Estimates for ideal, clean interfaces

| formula | functional | remark | separation work [J m⁻²] |
|---|---|---|---|
| WP2 (021) with a Ti (0001) overlayer | ML-estimated r2SCAN+rVV10 | - | 4.37 |
| BeO (0001)A with an Au (111) overlayer | ML-estimated r2SCAN+rVV10 | this method failed a lab check: work of separation | 0.59 |